Surrogate-model predictions

monoclinic HfO2, Be_i interstitial beside a V_O vacancy
functional: ML-predicted HSE06
binding energy (attraction positive) for v_O(-1) + Be_i(0) → v_O–Be_i(-1): 1.33 eV